Estimates for ideal, clean interfaces

Within ML-r²SCAN+rVV10, Ni2Si (001) [Pnma] deposited on Cs2P3 (100) [Fmmm] (remark: this method failed a lab check: work of separation) is found to have a work of separation of 1.18 J/m².
Within ML-r²SCAN+rVV10, LaCd (100) [Pm-3m] deposited on BaTi2O5 (001) [C2] (remark: this method failed a lab check: work of separation) is found to have a work of separation of 1.41 J/m².
Al (111) [Fm-3m] deposited on YPt2 (111) [Fd-3m] was studied in ML-r²SCAN+rVV10, where its work of separation equals 3.82 J/m².
Pm-3m ZrIr3(100) on Pnnm PtGe2(110) was studied in ML-r²SCAN+rVV10, where its work of separation equals 3.88 J/m².
Within ML-r²SCAN+rVV10, ZrIr3 (100) [Pm-3m] deposited on IrGe4 (10-10) [P3_121] is found to have a work of separation of 4.27 J/m².
Im-3m Li(100) on Fm-3m KBr(100) was studied in ML-r²SCAN+rVV10 (remark: this method failed a lab check: work of separation), where its work of separation equals 0.22 J/m².
La2O2S (01-11) [P-3m1] deposited on NaTmS2 (10-14) [R-3m] was studied in ML-r²SCAN+rVV10, where its work of separation equals 1.06 J/m².
Cmcm Y3Ge4(001) on P63/mmc PtSn(10-11) was studied in ML-r²SCAN+rVV10, where its work of separation equals 2.66 J/m².
a film of Mo (110) on ThO2 (111) was studied in ML-r²SCAN+rVV10 (remark: this method failed a lab check: a work of adhesion's change between two substrates), where its work of separation equals 1.48 J/m².
Within ML-r²SCAN+rVV10, TiN (100) [Fm-3m] deposited on K3OI (100) [Pm-3m] (remark: this method failed a lab check: work of separation) is found to have a work of separation of 1.01 J/m².
Ti2AlN (0001) [P6_3/mmc] deposited on PdHg (110) [P4/mmm] was studied in ML-r²SCAN+rVV10, where its work of separation equals 3.69 J/m².
VTc (110) [Pm-3m] deposited on Y3Ge5 (001) [Fdd2] was studied in ML-r²SCAN+rVV10, where its work of separation equals 3.34 J/m².
Within ML-r²SCAN+rVV10, I4/mmm In(001) on I41/amd Mo2N(001) is found to have a work of separation of 2.17 J/m².
TaIr3 (110) [Pm-3m] deposited on Nb3Sn (100) [Pm-3n] was studied in ML-r²SCAN+rVV10, where its work of separation equals 5.56 J/m².
Within ML-r²SCAN+rVV10, V(110) on Re-ended ReB2(0001) (rhenium diboride structure) (remark: this method has passed no lab check, and failed one on pairs that react) is found to have a work of separation of 6.05 J/m².
Cu (100) [Fm-3m] deposited on PtCoO2 (11-20) [R-3m] was studied in ML-r²SCAN+rVV10, where its work of separation equals 2.35 J/m².